| Formula | Symmetry | System | Theory | Remark | Result |
|---|---|---|---|---|---|
| TiOF2 | Pca21 | interstitial F | ML-r2SCAN+rVV10 with HSE06 band edges | further charges may be stable | charge-state transition level (-/0) referenced to the VBM 2.16 eV |
| Zr3AsC2 | P6_3/mmc | - | ML-r²SCAN | - | bare plasma frequency ωpl 4.24 eV |
| rhodium containing dissolved tantalum at 800 kelvin | - | - | ML-r²SCAN | - | free energy of solute segregation to grain boundaries -0.18 eV |
| Zr2Cr3Al | R-3m | - | ML-r²SCAN | - | bulk modulus B 89 GPa |
| Pt(100)/TaAs2(20-1) | - | - | ML-r2SCAN+rVV10 | this method failed a lab check | work of separation per unit area 3.56 J/m2 |
| Cu2MgGeSe4 | I-4 | temp. 300 K | ML-r²SCAN | - | κ_lat without phonon-isotope scattering 4.5 W/mK |
| Sc3GaO6 | Ia-3 | (111) surface | ML-r²SCAN | - | γ_surf 0.96 J/m2 |
| LiAsF6·H2O | Imma | - | ML-HSE | - | predicted bandgap energy 7.13 eV |
| Y4Br3Cl9 | Cm | - | ML-r²SCAN | - | ε_elec from r2SCAN 2.99 |
| HoCu3O4 (holmium copper oxide) | Pm-3n | - | ML-r²SCAN | 4f levels left out | predicted bandgap energy 0.00 eV |
| melt-quenched amorphous Zr0.65Si0.35O1.8N0.14 | - | - | ML-r2SCAN with HSE06's shift | a learned potential made the glass; this method failed a lab check | predicted Tauc optical gap 4.59 eV |
| Lu2O2(O2) | C2/m | - | ML-r2SCAN+D4 | - | predicted bandgap energy 4.39 eV |
| Hf2NbMn9 intermetallic | R-3m | - | ML-r²SCAN | - | predicted bandgap energy 0.00 eV |
| melt-quenched amorphous Si0.56Al0.44ON0.52 | - | - | an ML model of a learned potential | - | mass density (ρ) 2.77 g cm⁻³ |
| Cs2TlAl3F12 | R-3m | (21-31) surface | ML-GGA-PBEsol | - | E_vac − E_VBM 6.66 eV |
| CsTlIn2Te4 (cesium thallium indium telluride) | P3_121 | - | ML-r2SCAN+rVV10 | - | Tr(κL)/3 of the isotopically pure material at 300 K (BTE, r2SCAN functional) 0.33 W/mK |